Properties predicted by machine learning for materials that may not exist

Calculations on the BaTiO3/Na0.5K0.5NbO3 heterojunction, coherently strained to (001)-oriented BaSn0.5Ti0.5O3 with an ML model of a dielectric-dependent hybrid+SOC (remark: this method failed a lab check) yield an electron barrier from the first layer into the second of -0.31 eV.
Calculations on the β-Ga1.5In0.5O3/β-Ga0.75Al1.25O3 heterojunction, coherently strained to (010)-oriented β-In0.5Ga1.5O3 with an ML model of a dielectric-dependent hybrid+SOC (remark: this method failed a lab check) yield an electron barrier from the first layer into the second of 1.47 eV.
With an ML model of a dielectric-dependent hybrid+SOC, we obtain for the β-Ga1.75In0.25O3/β-Ga0.5Al1.5O3 heterojunction, coherently strained to (010)-oriented β-Ga2O3 (remark: this method failed a lab check) an electron barrier from the first layer into the second of 1.69 eV.
With an ML model of a dielectric-dependent hybrid+SOC, we obtain for the SrTi0.75Sn0.25O3/BaZrO3 heterojunction, coherently strained to (001)-oriented Ca0.5Sr0.5Ti0.25Sn0.75O3 (remark: this method failed a lab check) an electron barrier from the first layer into the second of 1.15 eV.
With an ML model of a dielectric-dependent hybrid+SOC, we obtain for the β-Al1.25In0.25Ga0.5O3/β-Ga1.5In0.5O3 heterojunction, coherently strained to (010)-oriented β-Al0.75In0.5Ga0.75O3 (remark: this method failed a lab check) an electron barrier from the first layer into the second of -1.13 eV.
With an ML model of a dielectric-dependent hybrid+SOC, we obtain for the SrSnO3/SrSn0.25Hf0.75O3 heterojunction, coherently strained to (001)-oriented SrTiO3 (remark: this method failed a lab check) an electron barrier from the first layer into the second of 2.28 eV.
With an ML model of a dielectric-dependent hybrid+SOC, we obtain for the PbTi0.5Sn0.5O3/LaLu0.25Al0.75O3 heterojunction, coherently strained to (001)-oriented NdScO3 (remark: this method failed a lab check) an electron barrier from the first layer into the second of 2.30 eV.
With an ML model of a dielectric-dependent hybrid+SOC, we obtain for the Sr0.5Pb0.5Hf0.25Sn0.75O3/SrSnO3 heterojunction, coherently strained to (001)-oriented BaSnO3 (remark: this method failed a lab check) an electron barrier from the first layer into the second of -1.27 eV.
Calculations on the La0.5Bi0.5Al0.75Sc0.25O3/Ba0.5Pb0.5Sn0.25Ti0.75O3 heterojunction, coherently strained to (001)-oriented PbTiO3 with an ML model of a dielectric-dependent hybrid+SOC (remark: this method failed a lab check) yield an electron barrier from the first layer into the second of -1.20 eV.
With an ML model of a dielectric-dependent hybrid+SOC, we obtain for the Y0.5La0.5ScO3/Pb0.5Ca0.5ZrO3 heterojunction, coherently strained to (001)-oriented NdScO3 (remark: this method failed a lab check) an electron barrier from the first layer into the second of -0.97 eV.
With an ML model of a dielectric-dependent hybrid+SOC, we obtain for the BaTiO3/KSb0.5Nb0.5O3 heterojunction, coherently strained to (001)-oriented SrHf0.75Ti0.25O3 (remark: this method failed a lab check) an electron barrier from the first layer into the second of 0.61 eV.
Calculations on the β-Al1.25In0.25Ga0.5O3/β-Ga1.75Al0.25O3 heterojunction, coherently strained to (001)-oriented β-Al1.5In0.5O3 with an ML model of a dielectric-dependent hybrid+SOC (remark: this method failed a lab check) yield an electron barrier from the first layer into the second of -0.46 eV.
With an ML model of a dielectric-dependent hybrid+SOC, we obtain for the PbGe0.25Hf0.75O3/Sr0.5Ca0.5Sn0.25Ti0.75O3 heterojunction, coherently strained to (001)-oriented CaHf0.75Ti0.25O3 (remark: this method failed a lab check) an electron barrier from the first layer into the second of -0.09 eV.
Calculations on the KNb0.75Ta0.25O3/Pb0.5Ba0.5SnO3 heterojunction, coherently strained to (001)-oriented BaSnO3 with an ML model of a dielectric-dependent hybrid+SOC (remark: this method failed a lab check) yield an electron barrier from the first layer into the second of -0.05 eV.
With an ML model of a dielectric-dependent hybrid+SOC, we obtain for the LaGaO3/PbGe0.5Hf0.5O3 heterojunction, coherently strained to (001)-oriented KTa0.75Nb0.25O3 (remark: this method failed a lab check) an electron barrier from the first layer into the second of -1.53 eV.
With an ML model of a dielectric-dependent hybrid+SOC, we obtain for PbZrO3/K0.5Ag0.5SbO3 on KNbO3(001) (remark: this method failed a lab check) an electron barrier from the first layer into the second of -2.52 eV.
With an ML model of a dielectric-dependent hybrid+SOC, we obtain for the β-Ga0.5Al1.5O3/β-AlGa0.75In0.25O3 heterojunction, coherently strained to (001)-oriented β-Ga2O3 (remark: this method failed a lab check) an electron barrier from the first layer into the second of -0.73 eV.
Calculations on the β-Al1.5In0.25Ga0.25O3/β-AlGaO3 heterojunction, coherently strained to (010)-oriented β-Al0.75In0.25GaO3 with an ML model of a dielectric-dependent hybrid+SOC (remark: this method failed a lab check) yield an electron barrier from the first layer into the second of 0.12 eV.
With an ML model of a dielectric-dependent hybrid+SOC, we obtain for the β-Al0.5In0.25Ga1.25O3/β-Ga0.75Al1.25O3 heterojunction, coherently strained to (010)-oriented β-Al0.25In0.25Ga1.5O3 (remark: this method failed a lab check) an electron barrier from the first layer into the second of 1.01 eV.
Calculations on β-In0.25Ga1.75O3/β-Al1.5Ga0.5O3 on β-In0.25Ga1.75O3(010) with an ML model of a dielectric-dependent hybrid+SOC (remark: this method failed a lab check) yield an electron barrier from the first layer into the second of 1.58 eV.
With an ML model of a dielectric-dependent hybrid+SOC, we obtain for the SrTi0.25Hf0.75O3/Pb0.5Sr0.5TiO3 heterojunction, coherently strained to (001)-oriented Ca0.5Pb0.5Zr0.5Hf0.5O3 (remark: this method failed a lab check) an electron barrier from the first layer into the second of -1.00 eV.
Calculations on K0.5Na0.5TaO3/LaInO3 on Ba0.5Sr0.5HfO3(001) with an ML model of a dielectric-dependent hybrid+SOC (remark: this method failed a lab check) yield an electron barrier from the first layer into the second of 1.23 eV.
Calculations on the Na0.5K0.5NbO3/Ca0.5Pb0.5Sn0.5Ti0.5O3 heterojunction, coherently strained to (001)-oriented CaSnO3 with an ML model of a dielectric-dependent hybrid+SOC (remark: this method failed a lab check) yield an electron barrier from the first layer into the second of 1.40 eV.
Calculations on the Sr0.5Ca0.5Zr0.75Ti0.25O3/PbTi0.5Sn0.5O3 heterojunction, coherently strained to (001)-oriented LaGa0.5Sc0.5O3 with an ML model of a dielectric-dependent hybrid+SOC (remark: this method failed a lab check) yield an electron barrier from the first layer into the second of -0.55 eV.